Estimated by a model fitted to DFT

SiC [F-43m], migration of interstitial tantalum, 3C, charge 0 | estimated HSE06 | energy barrier for diffusion (excluding formation): 1.64 eV
TiO2 [P42/mnm], interstitial Zr diffusion, rutile, charge +2 | ML-estimated r2SCAN | migration barrier: 1.71 eV
CdTe [F-43m], N interstitial with charge 0, zinc-blende | ML-estimated HSE06 | diffusion barrier: 0.93 eV
quartz-type GeO2, +2 state of the Mo interstitial | estimated HSE06 | long-range migration barrier: 1.33 eV
LaAlO3, Sb interstitial in charge state +3, rhombohedral | ML-r2SCAN | migration energy: 1.8 eV
NiSi2 [Fm-3m], vacancy-mediated F diffusion, fluorite-type, on Si's site, paired with a vacancy of Si | ML-r2SCAN | rate-limiting migration barrier: 1.58 eV
ZnO, Ru atom at an interstitial site in the +2 charge state, wurtzite | ML-predicted HSE06 | migration barrier: 1.69 eV
zinc-blende ZnS, Be on the Zn site paired with a Zn vacancy, q = -2 | ML-HSE06 | long-range migration barrier: 1.54 eV
Cu [Fm-3m], vacancy-mediated P_Cu (V_Cu partner), fcc | ML-predicted r2SCAN | rate-limiting migration barrier: 0.83 eV
Sc2O3 [Ia-3], interstitial zirconium diffusion, bixbyite, charge +2 | surrogate r2SCAN | migration barrier: 2.06 eV
zinc-blende BAs, diffusing Pt interstitials in the 0 charge state | estimated r2SCAN | migration barrier: 1.13 eV
zinc-blende ZnTe, Si on interstitial sites with charge +2 | ML-r2SCAN | hopping barrier for long-range diffusion: 0.68 eV